compound, space group, method, remark, result
Pb3Mn3(PoO6)(PO4)2, #150, ML-r²SCAN+U, -, conduction-band effective mass 0.84 mₑ
Co(10-10) contact to ML PbI2, -, ML-r²SCAN+rVV10, -, unrelaxed work of adhesion 0.58 J/m²
UTaCrTeO9, #10, ML-r²SCAN+U, without LO-TO splitting, highest Γ-point phonon frequency 837 cm⁻¹
amorphous HfO2–crystalline Nb3HfC4 interface, -, ML-r2SCAN, a learned potential made the glass, unrelaxed W_sep 1.76 J/m²